Surrogate-model predictions

formula; symmetry; case; functional; result
monoclinic HfO2; P21/c; Re_Hf substitution paired with a S_O substitution; ML-predicted HSE06; neutral binding energy 0.77 eV
4H-SiC; P63mc; complex of magnesium on the silicon site and tin replacing a carbon atom; surrogate HSE06; association energy for Mg_Si(-1) + Sn_C(0) → Mg_Si–Sn_C(-1) 1.25 eV
rutile GeO2; P42/mnm; nearest-neighbor pair of Ti at a Ge site and Sc substituting for Ge; ML-predicted HSE06; binding energy with pair and constituents neutral 0.19 eV
monoclinic ZrO2; -; interstitial lithium beside lanthanum on the zirconium site; surrogate HSE06; binding energy with pair and constituents neutral 4.67 eV
diamond cubic Si; Fd-3m; substitutional Al on the Si site adjacent to Bi substituting for Si; surrogate HSE06; binding energy (positive if they attract) (Al_Si(-1) + Bi_Si(+1) → Al_Si–Bi_Si(0)) 0.67 eV
bixbyite In2O3; -; nearest-neighbour pair of substitutional Lu on the In site and Si at a site normally held by In; ML-predicted HSE06; binding energy (positive if they attract) (Lu_In(0) + Si_In(+1) → Lu_In–Si_In(+1)) 0.16 eV
HfZrO4; Pc; zirconium vacancy beside yttrium substituting for zirconium, an ordered alloy; surrogate HSE06; binding energy in the neutral charge state 0.87 eV
θ-Al2O3; -; substitutional C on the O site next to the F_i defect; ML-estimated HSE06; binding energy (positive if they attract) (C_O(-1) + F_i(-1) → C_O–F_i(-2)) -0.4 eV
w-AlN; -; complex of the Ge_Al substitutional defect and the Cl_i defect at nearest-neighbour separation; ML-HSE06; binding energy (positive if they attract) (Ge_Al(+1) + Cl_i(-1) → Ge_Al–Cl_i(0)) 0.8 eV
α-quartz SiO2; -; one C atom in an interstitial position in the first coordination shell of one As atom in place of a host Si atom; ML-estimated HSE06; binding energy of the 0 complex 2.51 eV
zinc-blende SiGe; F-43m; Ag at a site normally held by Si immediately neighbouring the Si monovacancy, an ordered alloy; ML-predicted HSE06; complex binding energy for total charge 0 1.05 eV